Surrogate-model predictions

Calculations on C$_{Hf}$–Si$_{Hf}$ in monoclinic HfO$_{2}$ with ML-estimated HSE yield a pairing energy for C$_{Hf}^{-2}$ + Si$_{Hf}^{-1}$ -> (C$_{Hf}$–Si$_{Hf}$)$^{-3}$ (positive if bound) of 0.95 eV. With estimated HSE, we obtain for Si$_{C}$–Cl$_{i}$ in 4H-SiC a pairing energy for Si$_{C}^{+1}$ + Cl$_{i}^{+1}$ + h⁺ -> (Si$_{C}$–Cl$_{i}$)$^{+3}$ (positive if bound) of 1.05 eV.